Estimated by a model fitted to DFT

1. cubic BaZrO3(100) covered by rhombohedral MoB2(10-14): estimated r2SCAN+rVV10 (remark: this method failed a lab check: work of separation) ideal work of separation 1.58 J m⁻²
2. tetragonal ZrO2(101) covered by rhombohedral HgIn(10-14): estimated r2SCAN+rVV10 (remark: this method failed a lab check: work of separation) ideal work of separation 0.59 J m⁻²
3. orthorhombic YCrO3(001) covered by monoclinic Pb2O3(100): estimated r2SCAN+rVV10 ideal work of separation 1.29 J m⁻²
4. Pna21 LiB3O5(100) on R-3m CaCN2(01-12): estimated r2SCAN+rVV10 ideal work of separation 1.06 J m⁻²
5. trigonal NiTe2(0001) covered by tetragonal YSi2(001): estimated r2SCAN+rVV10 ideal work of separation 0.65 J m⁻²
6. Pm-3m ZrRu(110) on Cmce CoGe2(201): estimated r2SCAN+rVV10 ideal work of separation 3.49 J m⁻²
7. Im-3m Mo(100) on Pbam Ru5Si3(010): estimated r2SCAN+rVV10 ideal work of separation 5.12 J m⁻²
8. P63/mmc InGaO3(10-10) on R-3m KErS2(0001): estimated r2SCAN+rVV10 ideal work of separation 0.52 J m⁻²
9. tetragonal KrF2(112) covered by orthorhombic HfSi2(001): estimated r2SCAN+rVV10 (remark: this method failed a lab check: work of separation) ideal work of separation 3.72 J m⁻²
10. monoclinic TiS3(101) covered by rhombohedral CdCl2(0001): estimated r2SCAN+rVV10 ideal work of separation 0.16 J m⁻²
11. tetragonal SnO2(110) covered by hexagonal Ti(10-10): estimated r2SCAN+rVV10 (remark: this method failed a lab check: work of separation) ideal work of separation 4.93 J m⁻²
12. rhombohedral RbLaSe2(11-20) covered by trigonal TiTe2(0001): estimated r2SCAN+rVV10 (remark: this method failed a lab check: work of separation) ideal work of separation 0.37 J m⁻²
13. orthorhombic FeAs2(101) covered by cubic PrMg2(110): estimated r2SCAN+rVV10 (remark: this method failed a lab check: work of separation) ideal work of separation 2.63 J m⁻²
14. R32 Ni3S2(21-31) on P63/mcm Ti5Si3(10-10): estimated r2SCAN+rVV10 ideal work of separation 3.47 J m⁻²
15. hexagonal InN(11-20) covered by tetragonal GeO2(110): estimated r2SCAN+rVV10 ideal work of separation 1.17 J m⁻²
16. orthorhombic YAlO3(100) covered by rhombohedral BiAlO3(11-20): estimated r2SCAN+rVV10 ideal work of separation 3.46 J m⁻²
17. P63/mmc Ru(0001) on R-3m KErS2(10-11): estimated r2SCAN+rVV10 (remark: this method failed a lab check: work of separation) ideal work of separation 1.34 J m⁻²
18. Sc(0001) deposited on LiGaO2(100): estimated r2SCAN+rVV10 (remark: this method failed a lab check: a work of adhesion's change between two substrates) ideal work of separation 2.96 J m⁻²
19. Fm-3m ZrB12(100) on Fm-3m BaS(100): estimated r2SCAN+rVV10 (remark: this method failed a lab check: work of separation) ideal work of separation 1.28 J m⁻²
20. R-3m NaRhO2(10-14) on C2/m AlNbO4(110): estimated r2SCAN+rVV10 ideal work of separation 1.25 J m⁻²
21. trigonal MgCl2(0001) covered by trigonal TiTe2(0001): estimated r2SCAN+rVV10 (remark: this method failed a lab check: work of separation) ideal work of separation 0.24 J m⁻²
22. P4/mmm MnIr(110) on Pnma Pt3Ge2(100): estimated r2SCAN+rVV10 ideal work of separation 3.95 J m⁻²
23. cubic LiZnN(110) covered by cubic C(110): estimated r2SCAN+rVV10 ideal work of separation 3.21 J m⁻²
24. rhombohedral MoS2(0001) covered by trigonal GaAsO4(0001): estimated r2SCAN+rVV10 ideal work of separation 0.38 J m⁻²
25. rhombohedral Ca2PI(10-14) covered by cubic CaTe(100): estimated r2SCAN+rVV10 ideal work of separation 0.93 J m⁻²
26. cubic ThRh3(100) covered by cubic Ir(111): estimated r2SCAN+rVV10 ideal work of separation 4.72 J m⁻²
27. orthorhombic Sr2Si(001) covered by tetragonal MnIr(112): estimated r2SCAN+rVV10 (remark: this method failed a lab check: work of separation) ideal work of separation 2.46 J m⁻²
28. rhombohedral Bi2GeTe4(0001) covered by hexagonal Ti3Al(0001): estimated r2SCAN+rVV10 (remark: this method failed a lab check: work of separation) ideal work of separation 1.58 J m⁻²
29. cubic YN(100) covered by orthorhombic Gd3NbO7(010): estimated r2SCAN+rVV10 ideal work of separation 0.89 J m⁻²
30. cubic Li2S(110) covered by hexagonal K3P(10-10): estimated r2SCAN+rVV10 ideal work of separation 0.39 J m⁻²
31. monoclinic ZrS3(001) covered by TaN(10-11) [P-62m]: estimated r2SCAN+rVV10 (remark: this method failed a lab check: work of separation) ideal work of separation 1.02 J m⁻²
32. cubic Au(111) covered by orthorhombic VB(010): estimated r2SCAN+rVV10 ideal work of separation 3.56 J m⁻²